{"formula": "Sn0.72La0.16Zr0.12O1.92 glass", "xc": "ML-r2SCAN with HSE06's shift", "remark": "a learned potential made the glass; this method failed a lab check", "predicted Tauc band gap [eV]": 3.14}